Learned estimates of DFT results for known or invented materials

1. Sc2FeNiGeSb (R3m, #160): ML-PBEsol magnetic moment per atom 0.000 μ_B/atom